Rough figures, taken from calculations and perturbed at random.

Property: metastable ε(4+/3+) − Ev; system: a pair made of a substitutional titanium impurity at the hafnium site and a substitutional carbon impurity at the oxygen site in monoclinic hafnium(IV) oxide (P21/c); approximate r2SCAN value: 2.01 eV.
Estimated metastable ε(3-/4-) − Ev for Mg on Hf's site next to Mg on Hf's site in monoclinic HfO2 (P21/c) (remark: Mg_Hf–Mg_Hf(-4) may not be converged) (approximate r2SCAN): about 1.2 eV.
The approximate r2SCAN functional places the metastable ε(+/0) − Ev for a pair made of a fluorine interstitial defect and a substitutional carbon impurity in germanium at about 0.5 eV.
The approximate r2SCAN functional places the metastable ε(0/-) − Ev for Sc on Zr's site next to interstitial F in monoclinic ZrO2 (P21/c) (remark: Sc_Zr–F_i(0) can rearrange into a lower defect; the host may rearrange around Sc_Zr–F_i(0); Sc_Zr–F_i can rearrange into a lower defect) at about 0.30 eV.
Density functional theory with approximate HSE06 puts the metastable ε(2+/+) − Ev for N on O's site next to Y on Al's site in alpha-Al2O3 (R-3c) at about 1.7 eV.
Next is F on O's site next to interstitial H in monoclinic ZrO2 (P21/c), where approximate r2SCAN puts the metastable ε(2+/+) − Ev at 3.71 eV.
